At the ML-hybrid DFT (HSE06) level, Zn on Mg's site in Mg3TeSe2 [Cc] (remark: further charges may be stable) shows a (0/−1) CTL above the VBM of 3.44 eV.

At the ML-hybrid DFT (HSE06) level, N replacing C (N_{C}) in ordered Na2CSe0.5S0.5 [I-4] (remark: further charges may be stable) shows a (0/−1) CTL above the VBM of 2.29 eV.

According to ML-hybrid DFT (HSE06), Mg on Y's site in YAgSe2 [P212121] (remark: further charges may be stable) has a (0/−1) CTL above the VBM of 0.02 eV.

According to ML-hybrid DFT (HSE06), Hf replacing Si (Hf_{Si}) in ordered Mg0.5Hg0.5SiP2 [I-4] (remark: further charges may be stable) has a (0/−1) CTL above the VBM of 2.18 eV.

At the ML-hybrid DFT (HSE06) level, a N interstitial (N_{i}) in Hf2N2Se [P-3m1] (remark: further charges may be stable) shows a (0/−1) CTL above the VBM of 0.29 eV.

At the ML-r2SCAN with HSE06 band edges level, O replacing F (O_{F}) in barium fluoride (BaF2) [Pnma] (remark: further charges may be stable) shows a (0/−1) CTL above the VBM of 4.23 eV.

According to ML-r2SCAN with HSE06 band edges, N replacing Sb (N_{Sb}) in half-Heusler TbPtSb (remark: further charges may be stable; 4f levels left out) has a (0/−1) CTL above the VBM of 0.21 eV.

At the ML-DD-RSH-CAM level, Ga replacing O (Ga_{O}) in Mg5(BO3)3F [Pnma] (remark: further charges may be stable) shows a (0/−1) CTL above the VBM of 6.56 eV.

According to ML-r2SCAN with HSE06 band edges, a vanadium interstitial in copper vanadium oxide (CuV3O9) [C2/c] (remark: further charges may be stable) has a (0/−1) CTL above the VBM of 2.23 eV.

According to ML-r2SCAN with HSE06 band edges, a Sr-site vacancy (V_{Sr}) in strontium zirconium oxide (SrZrO3) [P4/mbm] (remark: further charges may be stable) has a (0/−1) CTL above the VBM of 0.75 eV.

According to ML-hybrid DFT (HSE06), Co replacing Ge (Co_{Ge}) in BaGeO3 [C2/c] (remark: further charges may be stable) has a (0/−1) CTL above the VBM of 2.19 eV.

According to ML-r2SCAN with HSE06 band edges, N replacing O (N_{O}) in BiTeO4 [C2] (remark: further charges may be stable) has a (0/−1) CTL above the VBM of 1.31 eV.